Surrogate-model predictions

* monoclinic HfO2 in P21/c, O at an interstitial site next to the Al-on-Hf substitution: ML-HSE06 pair binding energy at total charge -3 0.03 eV
* GaP, interstitially diffusing Te [0], zinc-blende: ML-predicted r2SCAN migration barrier 0.96 eV
* 3C-carborundum in F-43m, complex formed by a Si-site vacancy and a vanadium interstitial defect: ML-estimated DFT-HSE06 E_bind (> 0 is attractive) for Fermi energy at the valence band edge 3.11 eV
* rhombohedral LaAlO3 in R-3c, nearest-neighbor pair of a Mn interstitial and Zn substituting for La: ML-HSE06 binding energy (positive if they attract) (Zn_La(-2) + Mn_i(-1) → Zn_La–Mn_i(-3)) 1.35 eV
* bixbyite Y2O3, Cl on O's site next to P on O's site: ML-predicted HSE06 (remark: shallow levels aren't counted) location of ε(+4/+2) above the valence band edge 2.04 eV
* rock-salt MgO, Re occupying one Mg site paired with a single Ga atom replacing Mg at nearest-neighbour distance: ML-predicted HSE06 (remark: shallow levels aren't counted) ε(+2/+1) referenced to the valence band edge 4.43 eV
* beta-Si$_3$N$_4$ in P6$_3$/m, hexagonal, pair made of indium replacing silicon and an interstitial vanadium atom: estimated HSE06 (remark: shallow levels aren't counted) ε(−2/−1) − E$_v$ 5.37 eV
* β-Ga2O3, Mo substituting for Ga directly beside interstitial Li: ML-HSE06 (remark: shallow levels aren't counted) thermodynamic +2/+1 level above the valence band 2.72 eV
* cubic Sc2O3 in Ia-3, Mn-on-Sc substitution immediately neighbouring an extra C atom between lattice sites: surrogate HSE06 binding energy, neutral complex from neutral partners 1.94 eV
* bulk hexagonal BN, S on N's site next to Zn on B's site: ML-HSE06 (remark: shallow levels aren't counted) transition level above valence band (+1/0) 0.74 eV
* TiC in Fm-3m, vacancy-mediated Mg_C (V_C partner), rock-salt: estimated r2SCAN hopping barrier for long-range diffusion 4.58 eV
* α-quartz SiO2, F at an interstitial site in the first coordination shell of the Zn-on-Si substitution: ML-estimated HSE06 defect-pair binding energy for Zn_Si(0) + F_i(+1) → Zn_Si–F_i(+1) 1.2 eV